Surrogate-model predictions

surrogate HSE06 predicts that the ($\mathrm{Ca_{Zr}}$ + $\mathrm{Cr_{i}}$) complex in monoclinic ordered Hf$_{0.5}$Zr$_{0.5}$O$_{2}$ in Pc (an ordered alloy) has a binding energy (positive if they attract) (Ca_Zr(0) + Cr_i(+4) → Ca_Zr–Cr_i(+4)) of 1.52 eV. estimated r2SCAN predicts that O-vacancy-assisted migration of O-site P in orthorhombic HfO$_{2}$ in Pca2$_{1}$ (polar orthorhombic, 3+ charge state) has a migration barrier of 1.55 eV. ML-estimated HSE06 predicts that the ($\mathrm{Na_{Mg}}$ + $\mathrm{Fe_{i}}$) complex in rock-salt MgO (remark: shallow levels aren't counted) has a transition level above valence band (0/-1) of 5.32 eV. ML-estimated HSE06 gives a complex of B substituting for Zn and Se substituting for O in InGaZnO₄ in P2/m, No. 10 (alloy with ordered site occupancy) a binding energy (positive if they attract) (B_Zn(+1) + Se_O(+2) → B_Zn–Se_O(+3)) of 0.2 eV. surrogate HSE06 gives the ($\mathrm{Ag_{Al}}$ + $\mathrm{F_{O}}$) complex in rhombohedral LaAlO$_{3}$ in R$\bar{3}$c (remark: shallow levels aren't counted) a transition level above valence band (0/-1) of 1.32 eV. estimated HSE06 gives N migration by the interstitial mechanism in SnO2 in P42/mnm (rutile, charge -3) a migration barrier of 1.5 eV. ML-HSE06 predicts that the ($\mathrm{B_{W}}$ + $\mathrm{Hf_{W}}$) complex in 2H-WSe$_{2}$ in P6$_{3}$/mmc has a binding energy (positive if they attract) (between neutral defects) of 0.73 eV. ML-estimated HSE06 predicts that the ($\mathrm{O_{S}}$ + $\mathrm{N_{i}}$) complex in molybdenite (MoS$_{2}$) in P6$_{3}$/mmc has a binding energy (positive if they attract) (Fermi level at the conduction band's bottom) of 0.48 eV. estimated HSE06 predicts that the ($\mathrm{Li_{Ti}}$ + $\mathrm{K_{i}}$) complex in rutile TiO$_{2}$ has a binding energy (positive if they attract) (Li_Ti(-1) + K_i(+1) → Li_Ti–K_i(0)) of 0.44 eV. ML-predicted HSE06 predicts that the ($\mathrm{Se_{N}}$ + $\mathrm{v_{Ga}}$) complex in wurtzite GaN in P6$_{3}$mc (remark: shallow levels aren't counted) has a transition level above valence band (0/-1) of 1.65 eV. ML-predicted HSE06 predicts that the ($\mathrm{Fe_{Cu}}$ + $\mathrm{Ta_{Cu}}$) complex in cubic Cu$_{2}$O in Pn$\bar{3}$m has a binding energy (positive if they attract) (Fe_Cu(0) + Ta_Cu(0) → Fe_Cu–Ta_Cu(0)) of 0.46 eV. ML-estimated HSE06 predicts that the ($\mathrm{Al_{C}}$ + $\mathrm{Pd_{C}}$) complex in cubic C in Fd$\bar{3}$m has a binding energy (positive if they attract) (Al_C(-1) + Pd_C(0) → Al_C–Pd_C(-1)) of 1.01 eV. ML-predicted HSE06 predicts that the ($\mathrm{As_{N}}$ + $\mathrm{Si_{N}}$) complex in beta-Si$_{3}$N$_{4}$ has a binding energy (positive if they attract) (As_N(+1) + Si_N(+1) → As_N–Si_N(+2)) of 0.79 eV. ML-estimated HSE06 gives Sr on Ga's site next to Te on O's site in β-Ga2O3 in C2/m a binding energy (positive if they attract) (Sr_Ga(-1) + Te_O(0) → Sr_Ga–Te_O(-1)) of 0.19 eV. ML-HSE06 predicts that the ($\mathrm{Cu_{Al}}$ + $\mathrm{N_{O}}$) complex in α-Al$_{2}$O$_{3}$ in R$\bar{3}$c has a binding energy (positive if they attract) (between neutral defects) of 1.31 eV. ML-estimated HSE06 gives the ($\mathrm{Mn_{In}}$ + $\mathrm{Re_{In}}$) complex in cubic In$_{2}$O$_{3}$ a binding energy (positive if they attract) (Mn_In(0) + Re_In(+2) → Mn_In–Re_In(+2)) of 0.35 eV. ML-estimated HSE06 gives the ($\mathrm{C_{La}}$ + $\mathrm{In_{La}}$) complex in hexagonal La$_{2}$O$_{3}$ (remark: shallow levels aren't counted) a transition level above valence band (+2/+1) of 0.67 eV. estimated HSE06 gives S on O's site next to interstitial N in alpha-quartz SiO2 in P3221 (remark: shallow levels aren't counted) a transition level below conduction band (+1/0) of 4.38 eV. surrogate HSE06 predicts that interstitial Na next to interstitial Na in diamond cubic Si in Fd-3m has a binding energy (positive if they attract) (Na_i(+1) + Na_i(+1) → Na_i–Na_i(+2)) of -0.36 eV. estimated HSE06 gives the ($\mathrm{v_{Ga}}$ + $\mathrm{O_{i}}$) complex in GaSb-I (remark: shallow levels aren't counted) a transition level above valence band (-1/-2) of 0.53 eV. ML-predicted r2SCAN predicts that C-vacancy-assisted migration of C-site Al in cubic TaC in Fm$\bar{3}$m (rock-salt) has a migration barrier of 4.32 eV. ML-predicted HSE06 predicts that the ($\mathrm{Cl_{Te}}$ + $\mathrm{F_{Te}}$) complex in sphalerite-type CdTe has a binding energy (positive if they attract) (between neutral defects) of 0.69 eV. surrogate HSE06 predicts that the ($\mathrm{Ag_{Zr}}$ + $\mathrm{Nb_{Zr}}$) complex in m-ZrO$_{2}$ has a binding energy (positive if they attract) (Ag_Zr(-1) + Nb_Zr(+1) → Ag_Zr–Nb_Zr(0)) of 0.41 eV. estimated HSE06 predicts that the ($\mathrm{Al_{Si}}$ + $\mathrm{Ge_{C}}$) complex in 4H-SiC in P6$_{3}$mc (remark: shallow levels aren't counted) has a transition level above valence band (+1/0) of 0.34 eV.